Machine-learning estimates, not calculations

a film of V(100) on AlB₂(101̄2) was studied in estimated r2SCAN+rVV10, where its ideal work of separation equals 5.19 J m⁻².

a film of Zr₃AlN(001) on IrGe₄(101̄1) was studied in estimated r2SCAN+rVV10, where its ideal work of separation equals 2.96 J m⁻².

Fm-3m LaS(100) on Pm-3m YZn(100) was studied in estimated r2SCAN+rVV10, where its ideal work of separation equals 1.39 J m⁻².

Within estimated r2SCAN+rVV10, a film of Ag(100) on Pd₅B₂(201) is found to have an ideal work of separation of 2.59 J m⁻².

Within estimated r2SCAN+rVV10, P21/m TaSe3(001) on P4132 Nb3Al2C(110) is found to have an ideal work of separation of 1.85 J m⁻².

Within estimated r2SCAN+rVV10, a film of RuAl(100) on Sn(110) is found to have an ideal work of separation of 4.02 J m⁻².

a film of BaNbO₃(100) on PrPt₂(110) was studied in estimated r2SCAN+rVV10, where its ideal work of separation equals 2.09 J m⁻².

Within estimated r2SCAN+rVV10, a film of hexagonal CdS(0001)A on RbErS₂(0001) is found to have an ideal work of separation of 0.28 J m⁻².

P4/mmm TiAl(001) on F-43m AlAs(100) was studied in estimated r2SCAN+rVV10 (remark: this method failed a lab check: work of separation), where its ideal work of separation equals 3.58 J m⁻².

Within estimated r2SCAN+rVV10, a film of hexagonal NbN(101̄0) on In(110) is found to have an ideal work of separation of 1.36 J m⁻².

a film of RbSmSe₂(101̄4) on ZrCoBi(110) was studied in estimated r2SCAN+rVV10, where its ideal work of separation equals 0.97 J m⁻².

a film of MoP₂(010) on SrSi₆N₈(110) was studied in estimated r2SCAN+rVV10 (remark: this method failed a lab check: work of separation), where its ideal work of separation equals 1.7 J m⁻².